Surrogate-model predictions for known or invented materials:

With ML-r²SCAN+rVV10 with HSE06 band edges, we obtain for Hf(0001) on KTaO3(110) (cubic perovskite structure) an electron injection barrier of -0.4 eV.
With ML-r²SCAN+rVV10 with HSE06 band edges, we obtain for the Li(110)–Sr-ended SrZrO3(101) (orthorhombic perovskite type) interface an electron injection barrier of 1.0 eV.